Calculated results with some random noise added

compound & symmetry & system & functional & remark & result \\
\hline
hexagonal La2O3 & P-3m1 & Hf at a La site beside F on the O site & approximate HSE06 & - & transition level above valence band (+2/+1) 4.71 eV \\
wurtzite GaN & - & F_N substitution beside B replacing a Ga atom & approximate HSE06 & - & +2/0 thermodynamic level (from VBM) 2.47 eV \\
monoclinic HfO2 & - & Lu-on-Hf substitution paired with the In-on-Hf substitution at nearest-neighbour distance & approximate HSE06 & the host may rearrange around In_Hf–Lu_Hf(0); the host may rearrange around In_Hf(+1) & binding energy evaluated at the host's own trapped hole's level 1.29 eV \\
C & Fd-3m & H at an interstitial site directly beside a vacancy left by a missing C atom & approximate HSE06 & - & binding energy (attraction positive) for v_C(0) + H_i(0) → v_C–H_i(0) 6.16 eV \\
rhombohedral perovskite LaAlO3 & - & N on O's site next to Si on Al's site & approximate HSE06 & N_O–Si_Al(+5) may not be converged & transition level for +5/+4 relative to the VBM 0.03 eV \\
litharge-type SnO & - & complex of one N atom in place of a host O atom and the V_Sn defect at nearest-neighbour separation & approximate HSE06 & - & -1/-3 thermodynamic level (from VBM) 0.3 eV \\
zircon, ZrSiO4 & - & V_O-V_Zr complex & approximate HSE06 & the host may rearrange around v_O–v_Zr(+2); v_O–v_Zr(+2) may not be converged; the host may rearrange around v_Zr(0) & binding energy of the pair in charge state +2 1.91 eV \\
α-quartz SiO2 & - & first-neighbour pair formed by the O vacancy and a vacancy left by a missing O atom & approximate HSE06 & v_O–v_O(+2) may not be converged & thermodynamic charge transition level (+2/0) from the valence band 2.87 eV \\